Au3In/CdSe (10-10) by ML-r2SCAN with HSE06 band edges (remark: this method failed a lab check) => electron injection barrier 0.06 eV
Sr3Co deposited on Al2O3 by ML-r2SCAN meta-GGA (remark: a learned potential made the glass; this method failed a lab check) => effective work function 3.25 eV
melt-quenched amorphous silicon gallium titanium oxynitride (Si0.57Ga0.39Ti0.04O1.247N0.372) by an ML model of a learned potential => mass density ρ_m 3.14 g/cm³
monoclinic CaZn(SeO3)2 in P21/c, No. 14, paired Ca-on-Zn and Zn-on-Ca antisites, charge: 0 by ML-r2SCAN meta-GGA => E_f (close antisite pair) 1.31 eV
Y3CrTe6 in Pnnm by ML-HSE06 hybrid DFT => estimated energy band gap 0.22 eV
tetragonal Ag2YAlSe4 in I-4, No. 82 by ML-r2SCAN meta-GGA => shear modulus G 8.6 GPa
trigonal Cs2SnAs2S6(21-30) surface in P-3m1, No. 164 by an ML model of the study of adsorption in HSE06+D4 (starting from r2SCAN's structures) => CO adsorption energy (HSE06+D4) -0.34 eV
BaIrGa6 in P4/mmm by ML-r2SCAN meta-GGA => plasma frequency ω_p 4.92 eV
tetragonal C6H34Al20Cl2O2 in I4122, No. 98 by ML-r2SCAN+rVV10 => hole effective mass m_p* 4.6 m₀
monoclinic InSiS3(311) surface in C2/m, No. 12 by ML-r2SCAN+rVV10 => ionization energy 6.09 eV
monoclinic Rb2LaNpS4 in P2/m, No. 10 by ML-r2SCAN+rVV10 => hole effective mass m_p* 1.53 m₀
monoclinic RbBi2Se4 in Cm, No. 8 by ML-r2SCAN+rVV10 => formation energy -0.63 eV atom⁻¹
largely disordered MoPd on amorphous HfO2 with 2 O/nm² between them by ML-r2SCAN meta-GGA (remark: a learned potential made the glass) => unrelaxed work of adhesion 2.65 J/m2
Rh3Ir deposited on ZrO2, with 4.5 O/nm² at the interface by ML-r2SCAN meta-GGA (remark: a learned potential made the glass; this method failed a lab check) => effective work function 5.37 eV
cubic wolfram (W) in Pm-3n, No. 223, Fe as a dilute alloying solute by ML-r2SCAN meta-GGA => heat of solution with respect to the pure elemental solute 0.68 eV
copper (Cu), Y as a dilute alloying solute by ML-r2SCAN meta-GGA => heat of solution with respect to the pure elemental solute 1.07 eV
NaCaBi in I422 by ML-r2SCAN and r2SCAN+rVV10 => optical dielectric constant 10.0
melt-quenched amorphous W0.59La0.22Zr0.19O2.48 by ML-r2SCAN with HSE06's shift (remark: a learned potential made the glass; this method failed a lab check) => estimated Tauc gap 4.31 eV
tetragonal Ca2Mg4Si2Ni8Ir(101) surface in I-4m2, No. 119 by ML-r2SCAN meta-GGA => E_surf 1.44 J/m2
rhombohedral bismuth indate (BiInO3) in R3, No. 146, temp. 300 K by ML-r2SCAN+U => isotopically pure κ_ph 3.6 W/m·K
rhombohedral Al5GeP4(11-20) surface in R3m, No. 160 by an ML model of the study of adsorption in HSE06 (starting from r2SCAN's structures) => HSE06 ΔE_ads(H) -0.41 eV
KGdCl4 in P-1 by ML-r2SCAN+rVV10 => estimated energy band gap 3.90 eV
film of Ga (010) on polar orthorhombic hafnia-type HfO2 (100) by ML-r2SCAN+rVV10 (remark: this method failed a lab check) => work of interfacial separation per unit area 0.88 J/m2
monoclinic YIO5(001) surface in C2/c, No. 15 by ML-r2SCAN+rVV10 => ionization energy 6.54 eV